Rough figures, taken from calculations and perturbed at random

Within approximate HSE06, the first-neighbour pair formed by one N atom in place of a host O atom and substitutional Ca on the Zr site in monoclinic ZrO2 (remark: Ca_Zr–N_O(-1) has rearranged away from the named sites; the host may rearrange around Ca_Zr–N_O(-1)) is found to have a binding energy of the complex formed via Ca_Zr(-2) + N_O(+1) → Ca_Zr–N_O(-1) of 1.02 eV. Within approximate HSE06, Zn in place of one Al atom beside Ti replacing an Al atom in α-Al2O3 is found to have a binding energy evaluated at mid-gap of 0.76 eV. Within approximate HSE06, one Ga atom in place of a host In atom with the Zn_In substitutional defect as its nearest neighbour in bixbyite In2O3 is found to have a fixed-charge binding energy (q = -1) of -0.2 eV. Within approximate HSE06, a complex of a tellurium atom occupying an arsenic site and tellurium in place of one arsenic atom in CuAu-I ordered InGaAs2 (an ordered alloy) is found to have an association energy for Te_As(+1) + Te_As(+1) → Te_As–Te_As(+2) of -0.01 eV. A La atom occupying a Hf site next to W in place of one Hf atom in HfZrO4 [Pc] (an ordered alloy) was studied in approximate HSE06, where its charge-conserving binding energy for La_Hf(-1) + W_Hf(+1) → La_Hf–W_Hf(0) equals 0.29 eV. The N_O substitutional defect and a single Hf atom replacing Si on neighbouring sites in α-quartz SiO2 was studied in approximate HSE06 (remark: the host may rearrange around Hf_Si–N_O(+4); Hf_Si–N_O(+4) may not be converged), where its complex binding energy for total charge +4 equals 2.42 eV. Within approximate HSE06, a vacancy on the nitrogen site beside an aluminum vacancy in wurtzite AlN (remark: v_Al can rearrange into a lower defect) is found to have a binding energy for v_Al(+1) + v_N(+1) → v_Al–v_N(+2) of 3.01 eV. Within approximate HSE06, substitutional As on the Si site with an empty C lattice site as its nearest neighbour in 4H-SiC [P63mc] is found to have a binding energy of the pair in charge state +3 of -0.06 eV. Within approximate HSE06, a nearest-neighbor pair of a Mg_Ti substitution and F at an O site in anatase TiO2 [I41/amd] is found to have a binding energy, neutral complex from neutral partners of 2.98 eV. The nearest-neighbour configuration of the Mg-on-Ga substitution and the Ga vacancy in wurtzite GaN was studied in approximate HSE06 (remark: Mg_Ga–v_Ga(+2) can rearrange into a lower defect; the host may rearrange around Mg_Ga–v_Ga(+2); Mg_Ga–v_Ga can rearrange into a lower defect), where its binding energy (positive if they attract) (Fermi level at the valence band's top) equals 2.32 eV. A complex of In at a Hf site and a H atom at an interstitial site in m-HfO2 was studied in approximate HSE06, where its equilibrium binding energy at the conduction band's bottom equals 0 eV. Sn on the Ge sublattice with Al occupying one Ge site as its nearest neighbour in α-Ge was studied in approximate HSE06, where its binding energy evaluated at mid-gap equals -0.25 eV. Within approximate HSE06, S on O's site next to Zn on Ga's site in β-Ga2O3 is found to have a binding energy for all-neutral constituents of 1.21 eV. The nearest-neighbour pair of the F_O substitutional defect and a single Ge vacancy in rutile GeO2 was studied in approximate HSE06 (remark: F_O–v_Ge(+2) can rearrange into a lower defect; the host may rearrange around F_O–v_Ge(+2); a lower state of F_O–v_Ge(+2) may be missing; F_O–v_Ge can rearrange into a lower defect; v_Ge(0) can rearrange into a lower defect; the host may rearrange around v_Ge(0); v_Ge can rearrange into a lower defect), where its complex binding energy for total charge +2 equals 1.69 eV. The 1NN complex of C on the Si sublattice with an interstitial H atom in silicon was studied in approximate HSE06, where its binding energy (positive if they attract) (Fermi level at the valence band's top) equals 0.99 eV. Within approximate HSE06, P occupying one Si site and the P-on-Si substitution on neighbouring sites in Si2N2O [Cmc21] is found to have a binding energy (positive if they attract) (P_Si(+1) + P_Si(+1) → P_Si–P_Si(+2)) of -0.75 eV. A complex of Cd occupying one In site and C at a site normally held by P at nearest-neighbour separation in zinc-blende InP [F-43m] was studied in approximate HSE06 (remark: C_P–Cd_In can rearrange into a lower defect), where its binding energy (positive if they attract) (C_P(-1) + Cd_In(-1) → C_P–Cd_In(-2)) equals -0.45 eV. Within approximate HSE06, a complex of an Al_Si substitution and a Ti_Si substitution in β-Si3N4 is found to have a binding energy with pair and constituents neutral of 0.25 eV. The 1NN complex of a single N atom replacing S with the N_S substitutional defect in bulk 2H-MoS2 was studied in approximate HSE06 (remark: N_S–N_S(-2) has its parts in two layers), where its binding energy of the pair in charge state -2 equals 0.21 eV. A complex of substitutional F on the O site and Si at a site normally held by Al at nearest-neighbour separation in rhombohedral LaAlO3 [R-3c] was studied in approximate HSE06, where its defect-pair binding energy for F_O(+1) + Si_Al(+1) → F_O–Si_Al(+2) equals -0.15 eV. Within approximate HSE06, Al on Zn's site next to Na on Zn's site in wurtzite ZnO (remark: a level of Na_Zn may be missing) is found to have a binding energy evaluated at the valence band's top of 0.46 eV. Within approximate HSE06, F on O's site next to N on O's site in B1 MgO (remark: F_O–N_O(+4) may not be converged; N_O(+4) may not be converged) is found to have a binding energy evaluated at the valence band's top of -1.06 eV. O replacing a S atom paired with the W vacancy in 2H-WS2 [P63/mmc] was studied in approximate HSE06, where its defect-pair binding energy for O_S(0) + v_W(0) → O_S–v_W(0) equals 0.49 eV. Within approximate HSE06, germanium replacing a lanthanum atom paired with germanium substituting for lanthanum in hexagonal La2O3 is found to have a fixed-charge binding energy for Ge_La(+1) + Ge_La(+1) → Ge_La–Ge_La(+2) of -0.07 eV.